Estimates, from a fitted model

# ML-estimated φ [eV]; ML-estimated thermal conductivity [W/m·K]; ML-estimated volume per atom [Å³]; ML-estimated formation enthalpy [eV per atom]
Te0.23S0.02TiSe2 (P-3m1): 5.52 1.8 22.2 -1.16
NaTe: 4.30 1.0 32.0 -0.80